sodium scandium aluminum oxide (NaScAl2O5) (C2/c, monoclinic) by ML-r2SCAN → ε_inf 3.0
CuTiO3 (Im-3) by ML-r2SCAN → ε_elec from r2SCAN 7.7
neodymium indium aluminum oxide (NdInAl2O6) (Pna21, orthorhombic) by ML-r2SCAN → ε_elec from r2SCAN 3.8
CaMg3TlBr6Cl3 (R3, rhombohedral) by ML-r²SCAN and r²SCAN+rVV10 → ε_inf 3.3